Surrogate-model predictions

Q: What does ML-predicted r2SCAN+rVV10 give for tetragonal InGaP$_{2}$(100) [zincblende (110)] grown on hexagonal PbI$_{2}$(0001)?
A: The work of separation is 0.2 J/m2.

Q: What does ML-predicted r2SCAN+rVV10 give for Pa-3 CuS2(110) on Pm-3m ScPt3(100)?
A: The work of separation is 2.9 J/m2.

Q: What does ML-predicted r2SCAN+rVV10 give for Fm-3m TaC(100) on Fm-3m Pd(111)?
A: The work of separation is 3.3 J/m2.

Task: estimate the ML-predicted r2SCAN+rVV10 result for hexagonal Nb$_{3}$Se$_{4}$(10$\bar{1}$0) grown on rhombohedral AlF$_{3}$(11$\bar{2}$0) (remark: this method failed a lab check: work of separation).
Answer: work of separation 0.8 J/m2

Q: What does ML-predicted r2SCAN+rVV10 give for cubic YPt$_{2}$(110) grown on cubic CoS$_{2}$(100)?
A: The work of separation is 2.3 J/m2.

Q: What does ML-predicted r2SCAN+rVV10 give for tetragonal CrO$_{2}$(101) grown on hexagonal ZnO(10$\bar{1}$0) (remark: this method failed a lab check: work of separation)?
A: The work of separation is 1.3 J/m2.

Task: estimate the ML-predicted r2SCAN+rVV10 result for tetragonal RuO$_{2}$(100) grown on cubic NdZn(110).
Answer: work of separation 4 J/m2

Q: What does ML-predicted r2SCAN+rVV10 give for orthorhombic CoB(210) grown on cubic ZrRh$_{3}$(100)?
A: The work of separation is 4.9 J/m2.

Task: estimate the ML-predicted r2SCAN+rVV10 result for P4/mmm CoPt(001) on P4/nmm NdOBr(001) (remark: this method failed a lab check: work of separation).
Answer: work of separation 0.6 J/m2

Q: What does ML-predicted r2SCAN+rVV10 give for tetragonal ZnIn$_{2}$Te$_{4}$(100) grown on cubic GeTe(110)?
A: The work of separation is 0.3 J/m2.

Task: estimate the ML-predicted r2SCAN+rVV10 result for I4/mmm In(001) on Pnma BaBr2(101) (remark: this method failed a lab check: work of separation).
Answer: work of separation 0.3 J/m2

Q: What does ML-predicted r2SCAN+rVV10 give for cubic ScAl$_{3}$(111) grown on orthorhombic CrB(021)?
A: The work of separation is 4.6 J/m2.

Task: estimate the ML-predicted r2SCAN+rVV10 result for tetragonal Y$_{2}$BiO$_{2}$(103) grown on hexagonal WB$_{2}$(0001).
Answer: work of separation 2.4 J/m2

Task: estimate the ML-predicted r2SCAN+rVV10 result for trigonal BaMg$_{2}$As$_{2}$(0001) grown on hexagonal CdSe(0001)B.
Answer: work of separation 1 J/m2

Q: What does ML-predicted r2SCAN+rVV10 give for cubic ThN(110) grown on orthorhombic Nb$_{2}$C(100)?
A: The work of separation is 4.2 J/m2.

Task: estimate the ML-predicted r2SCAN+rVV10 result for cubic VIr$_{3}$(100) grown on hexagonal GaN(10$\bar{1}$0) (remark: this method failed a lab check: work of separation).
Answer: work of separation 3.3 J/m2